In3VO5(OH)3 (P21/m), (001) surface, from the bulk band edges / ML-r2SCAN+U / ionization energy 4.89 eV
Li24AlB7S24 (110) (P2_13), from the bulk band edges / ML-DFT-HSE06 / ionization energy 6.43 eV